However they are worded, all statements below give machine-learned estimates of the named method's results, not calculations or measurements. Some random noise has been added.

At the ML-predicted HSE06 level, the neutral-pair binding energy for an extra Ag atom between lattice sites as a nearest neighbour of one Co atom in place of a host Ge atom in SiGe, ordered as zinc blende (the real alloy is random) is about 2.0 eV.
The ML-predicted HSE06 result for the binding energy of the nearest-neighbour configuration of Fe at an interstitial site and Ca substituting for Cu in cuprite Cu2O (remark: all defects neutral) is about 0.97 eV.
In the ML-predicted HSE06 description of the nearest-neighbour configuration of Zr substituting for W and Al at a site normally held by W in monolayer WS2 (remark: all defects neutral), the pairwise binding energy is 1.2 eV.
The value we adopt for the ML-predicted r2SCAN segregation energy (energy change on moving the dopant from inside the semiconductor to its most stable interface site) of an interstitial Fe atom at the boundary between SiGe(110) and a film of PtGa2 (remark: an idealized interface) is about -2.28 eV.
In this work, the segregation energy per dopant atom for the Hf interstitial placed at the amorphous Tm0.7Al0.3O0.91N0.39-on-SiGe3(001) interface (remark: an idealized interface; a learned potential made the glass) at the ML-predicted r2SCAN level is -7.51 eV.
Note that the ML-predicted HSE06 defect-pair binding energy (all species neutral, positive for attraction) for germanium with the Br-on-Ge substitution sitting right next to a single H interstitial is 2.3 eV.
For the film-substrate work of separation (including relaxation, with the impurity remaining on the surface where it is more stable) for the Co(0001)/fluorite-type ThO2(111) junction incorporating S at an areal density of 10.6 nm^-2 (remark: this method failed a lab check: a work of adhesion's change between two substrates), the ML-predicted r2SCAN+rVV10 value is 0.5 J/m².
System: a film of In(101) on MoSi-ended A15-type Mo3Si(001) with H at 6.7 atoms per nm² at the interface (remark: not checked against measurements); functional: ML-predicted r2SCAN; work of separation (relaxed separated slabs minus the joined interface, per unit area, with the impurity on its preferred side): about 0.86 J/m2.
The ML-predicted HSE06 number for the neutral-pair binding energy (positive when the pair is more stable than its separate neutral parts) of O at a site normally held by Ge as a nearest neighbour of the Mn_Ge substitutional defect in Ge (Fd-3m) is about 1.6 eV.
For the CuPd(110)/Hf-ended orthorhombic perovskite-type SrHfO3(101) junction incorporating F impurities at 1.1e15 cm⁻² (remark: this method failed a lab check: a work of adhesion's change between two substrates), ML-predicted r2SCAN+rVV10 gives the work of adhesion (energy per area to part the interface into relaxed surfaces, leaving the impurity where the energy is lower) as 1.7 J/m2.
Method: ML-predicted r2SCAN; property: dopant segregation energy (best interface site relative to the semiconductor interior, negative if the interface is preferred); structure: a single Zn atom replacing Si at an interface site in the La (fcc)/Si(110) stack (remark: an idealized interface); value: about -2.4 eV.
Within the ML-predicted r2SCAN approximation, the relaxed separation energy per unit area for rhenium diboride-type ReB2(10-10) covered first with 1/4 ML of Si and then with RuAl(110) (remark: not checked against measurements) takes the value 2.8 J/m².
Within the ML-predicted HSE06 approximation, the binding energy (separated minus paired, all defects neutral) for a defect pair in SiGe, ordered as zinc blende (the real alloy is random) with the Au-on-Si substitution next to Pd on the Si sublattice takes the value 0.4 eV.
Property: work of adhesion (energy per area to part the interface into relaxed surfaces, leaving the impurity where the energy is lower); system: the CuPd(110)/Hf-ended orthorhombic perovskite-type SrHfO3(101) interface after the addition of 13.6 atoms/nm² of F (remark: not checked against measurements); ML-predicted r2SCAN value: 1.2 J/m2.
